Machine-learning estimates, not calculations

## α-Al2O3 [R-3c], nearest-neighbor pair of I replacing an O atom and Ca substituting for Al
surrogate HSE06 results
complex binding energy with E_F at the valence band's top: 1.74 eV

## beta-Ga2O3 [C2/m], vacant Ga site in the first coordination shell of the Na interstitial
ML-predicted HSE06 results
remark: shallow levels aren't counted
thermodynamic charge transition level (+1/0) from the valence band: 1.12 eV

## 4H-SiC, F on Si's site next to N on C's site
ML-predicted HSE06 results
remark: shallow levels aren't counted
energy of the +2/+1 transition above the valence band top: 1.19 eV

## ferroelectric orthorhombic HfO2, Mg_Hf substitutional defect next to the In_Hf substitutional defect
ML-predicted HSE06 results
binding energy of the neutral pair: 0.99 eV

## wurtzite GaN, substitutional Sr on the Ga sublattice paired with substitutional Y on the Ga sublattice
surrogate HSE06 results
binding energy evaluated at the valence band's top: 0.07 eV

## beta-Si3N4 [P63/m], Sr substituting for Si and an extra H atom between lattice sites on neighbouring sites
ML-predicted HSE06 results
complex binding energy for total charge 0: 1.89 eV

## monoclinic ZrO2, complex of scandium replacing a zirconium atom and a tungsten atom occupying a zirconium site
ML-estimated HSE06 results
binding energy for all-neutral constituents: 3.23 eV